Estimates, from a fitted model

Columns: ML-estimated Debye temperature [K]; ML-estimated rigidity modulus [gigapascals]; ML-estimated heat conductivity [W/(m K)]
Si₄₁Pd₈ (R-3, #148) = 473 58 14.5
RuTaGe = 278 86 5.0
Sc₁.₈Ni₀.₂O₃ = 659 85 6.5
BiNi₂NO₂ = 322 60 4.38
Sr₂Ga₃As₂O₂ = 281 39.4 3.23
HfMn2Sn = 310 60 8.4
CrS₀.₉₇Se₀.₀₃Br = 244 17.7 4.26
BaCoMn = 160 12.9 2.53
AgGaGe = 244 28.2 17.6
Fe₂Al₅ = 576 82 6.6
Fd-3m ErMo2 = 269 49.1 23.8
I-42d CdSn0.75Si0.25As2 = 232 27.1 3.03
Al₀.₀₈C₀.₉₂ = 1017 134 97
PbScO₂ = 284 40.5 35.0
Mo₆Rh₆C = 439 130 15.9
PtCd4 = 202 30.4 25.3
FeHfAs = 321 80 4.98
Pt₄Cu₂O (Fd-3m, #227) = 246 63 24.6
CoYN = 446 80 4.75
Pd₃Bi₄In₃ = 166 22.1 16.6
Sn₂ZnLa = 248 32.5 16.4
SrCu3Ru4O12 = 495 79 6.0
Hf₂Sm₂O₇ = 459 94 1.96
TiNiAs = 385 71 5.3